# Properties predicted by machine learning for known or invented materials (not first-principles results)

According to ML-HSE06 with spin-orbit coupling where it matters, averaged at 300 K, over all directions, KBaHgSb (P4/nmm, No. 129) has an average hole effective mass (HSE06) of 0.45 m_e.

According to ML-r²SCAN+U, In5Fe4Co3Rh2O20 (R-3m, No. 166) has a hole effective mass of 4.5 m_e.

At the ML-r²SCAN+U level, BaSrMo4O12 (Cm, No. 8) shows a hole effective mass of 1.70 m_e.

At the ML-DFT-r2SCAN level, Ho2CuIn8O16 (Pbam) shows a hole effective mass of 12.6 m_e.

According to ML-DFT-r2SCAN, RbRaAs (P6_3/mmc, No. 194) has a hole effective mass of 0.55 m_e.

At the ML-r²SCAN+rVV10 level, La5AgS8 (I-4, No. 82) shows a hole effective mass of 1.43 m_e.

According to ML-r²SCAN+rVV10, Na2GaAlSe4 (Fddd, No. 70) has a hole effective mass of 1.08 m_e.

At the ML-r²SCAN+U+rVV10 level, Rb2WBr5Cl (Fmm2, No. 42) shows a hole effective mass of 3.03 m_e.

According to ML-r²SCAN+U, BaFeCr2F8 (Pm, No. 6) has a hole effective mass of 29.7 m_e.

According to ML-DFT-r2SCAN, RaPdTeO6 (P312, No. 149) has a hole effective mass of 4.6 m_e.

At the ML-DFT-r2SCAN level, BaLuGa3O7 (Cmm2, No. 35) shows a hole effective mass of 5.2 m_e.

At the ML-DFT-r2SCAN level, TiSn3PbO9 (P321, No. 150) shows a hole effective mass of 1.45 m_e.